Surrogate-model predictions

4H-SiC (P63mc), Mo on Si's site next to interstitial C by ML-predicted HSE06 → complex binding energy for Mo_{Si}^{1+} + C_{i}^{0} → (Mo_{Si}–C_{i})^{1+} (positive means attraction) 1.73 eV
fluorite-type NiSi2 (Fm-3m), Cd–vacancy pair moving on the Ni sublattice by ML-predicted r2SCAN → migration barrier 3.57 eV
alpha-quartz SiO2 (P3221), P on Si's site next to Sc on Si's site by surrogate HSE06 (remark: shallow levels aren't counted) → ε(1+/0) − E_v 0.57 eV
cubic GaP, complex of a Nb substitutional on Ga and a missing P atom by ML-predicted HSE06 (remark: shallow levels aren't counted) → ε(2+/1+) − E_v 0.42 eV
zinc-blende GaSb (F-43m), complex of a Ga-on-Sb antisite defect and a P substitutional on Ga by estimated HSE06 → complex binding energy for Ga_{Sb}^{2-} + P_{Ga}^{2+} → (Ga_{Sb}–P_{Ga})^{0} (positive means attraction) 1.49 eV
cubic CaF2, complex of a Be substitutional on Ca and a missing F atom by estimated HSE06 → complex binding energy for Fermi level at the conduction band minimum (positive means attraction) -0.03 eV
bixbyite In2O3 (Ia-3), Ca on In's site next to Ga on In's site by surrogate HSE06 → complex binding energy for Ca_{In}^{1-} + Ga_{In}^{0} → (Ca_{In}–Ga_{In})^{1-} (positive means attraction) 0.07 eV
garnet Y3Al5O12 (Ia-3d), diffusion of interstitial N, q=-3 by estimated r2SCAN → migration barrier 1.44 eV
hexagonal La2O3 (P-3m1), diffusion of interstitial Co, q=+3 by estimated HSE06 → migration barrier 1.68 eV
rutile SnO2, complex of a Be substitutional on Sn and a Ta substitutional on Sn by ML-HSE06 → complex binding energy for Be_{Sn}^{1+} + Ta_{Sn}^{1+} → (Be_{Sn}–Ta_{Sn})^{2+} (positive means attraction) 0.08 eV
c-BN, complex of a Zr substitutional on B and Cr in an interstitial position by ML-predicted HSE06 (remark: shallow levels aren't counted) → ε(2+/1+) − E_v 2.87 eV
alpha-Al2O3 (R-3c), complex of a Li substitutional on Al and a Ti substitutional on Al by estimated HSE06 → complex binding energy for Li_{Al}^{0} + Ti_{Al}^{1+} → (Li_{Al}–Ti_{Al})^{1+} (positive means attraction) 0.5 eV